Estimated by a model fitted to DFT

Crystal	Space group	Case	Functional	Result
InGaZnO4	P2/m	N–K defect pair (N_i–K_In), alloy with ordered site occupancy	surrogate HSE06 hybrid DFT	binding energy (positive if they attract) (K_In(-2) + N_i(+1) → K_In–N_i(-1)) 1.38 eV
bixbyite In2O3	Ia-3	interstitial Cu next to interstitial Mn	ML-estimated HSE06 hybrid DFT	binding energy (positive if they attract) (between neutral defects) 0.49 eV
C	Fd-3m	Mn–Te defect pair (Mn_i–Te_C)	ML-estimated HSE06 hybrid DFT	binding energy (positive if they attract) (Te_C(+2) + Mn_i(+2) → Te_C–Mn_i(+4)) -2.7 eV
beta-Ga2O3	-	H–C defect pair (H_i–C_i)	ML-HSE06 hybrid DFT	binding energy (positive if they attract) (Fermi level at mid-gap) -0.4 eV
4H-SiC	-	Re–Ge defect pair (Re_Si–Ge_Si)	surrogate HSE06 hybrid DFT	binding energy (positive if they attract) (Ge_Si(0) + Re_Si(-2) → Ge_Si–Re_Si(-2)) -0.12 eV
zinc-blende SiGe	-	O–Ag defect pair (O_i–Ag_Ge), alloy with ordered site occupancy	ML-estimated HSE06 hybrid DFT	binding energy (positive if they attract) (Fermi level at the valence band's top) 0.56 eV
ZnO	-	vacancy–Cd defect pair (Vac_Zn–Cd_Zn)	surrogate HSE06 hybrid DFT	binding energy (positive if they attract) (Cd_Zn(0) + v_Zn(0) → Cd_Zn–v_Zn(0)) 0.45 eV
Si2N2O	Cmc21	C on N's site next to interstitial Li	surrogate HSE06 hybrid DFT	binding energy (positive if they attract) (Fermi level at mid-gap) 1.33 eV